Every entry in this file is a machine-learned estimate of what the listed functional would return, not a calculated or measured result. Some random noise has been added.

With estimated HSE06, the capture energy (drop in energy on adding one neutral interstitial to the neutral cluster) for the Al interstitial bound to a complex of one vacancy and two Sn on adjoining lattice sites in Si (Fd-3m) is 4.17 eV.
Our estimated HSE06 estimate of the interstitial detachment energy (cost of moving the added interstitial far from the cluster, all species neutral) for a single Be4V defect in Si (Fd-3m) after capturing Ag at an interstitial site is about 2.85 eV.
The estimated HSE06 pair binding energy for La at a site normally held by Ge and a single Li interstitial on neighbouring sites in germanium (remark: all defects neutral) is 1.7 eV.
For a complex of Nb substituting for Ge and interstitial F at nearest-neighbour separation in SiGe, the estimated HSE06 association energy (energy released on pairing, with all species neutral) is 2.26 eV.
If you need the defect binding energy (pair and separate parts all uncharged, positive means bound) for the first-neighbour pair formed by the Al interstitial and an interstitial Cu atom in Si (Fd-3m), estimated HSE06 gives about 0.37 eV.
The estimated HSE06 number for the defect-pair binding energy (all species neutral, positive for attraction) of the nearest-neighbour configuration of the C_Ge substitutional defect and the F_i defect in SiGe (F-43m) is 0.9 eV.
We consider Fe on the Ge sublattice directly beside As at a site normally held by Ge in SiGe (remark: all defects neutral), for which the estimated HSE06 defect-pair binding energy is 1.7 eV.
This section concerns interstitial Nb and Sn substituting for Ge side by side in Ge, whose association energy (energy released on pairing, with all species neutral) in estimated HSE06 is 0.40 eV.
The binding energy (drop in energy from two distant neutral defects to one neutral pair) that estimated HSE06 assigns to a complex of the Nb_i defect and one La atom in place of a host Si atom at nearest-neighbour separation in SiGe is 2.1 eV.
The binding energy (drop in energy from two distant neutral defects to one neutral pair) that estimated HSE06 assigns to Cl at an interstitial site in the first coordination shell of a single Al interstitial in germanium is about 0.2 eV.
The table lists the estimated HSE06 pair dissociation energy (energy needed to split the neutral pair into isolated neutral defects) for the nearest-neighbour configuration of As at a site normally held by Si and a single S interstitial in SiGe as about 1.0 eV.
When Cr at an interstitial site as a nearest neighbour of Ru substituting for Ge in SiGe, ordered as zinc blende (the real alloy is random) is treated with estimated HSE06, the neutral-pair binding energy (positive when the pair is more stable than its separate neutral parts) is 1.9 eV.
